Estimated by a model fitted to DFT

Task: estimate the estimated r²SCAN+rVV10 result for Pmmn Cu3Sn(100) on P6/mmm TaB2(10-12).
Answer: ideal work of separation 2.94 J/m2

Task: estimate the estimated r²SCAN+rVV10 result for cubic YAg(110) with a hexagonal TiB₂(101̄2) overlayer.
Answer: ideal work of separation 3.26 J/m2

Q: What does estimated r²SCAN+rVV10 give for hexagonal Tc(101̄0) with a cubic NbRh₃(100) overlayer?
A: The ideal work of separation is 5.33 J/m2.

Task: estimate the estimated r²SCAN+rVV10 result for cubic NdCd(110) with a monoclinic Pt₃Si(110) overlayer.
Answer: ideal work of separation 3.37 J/m2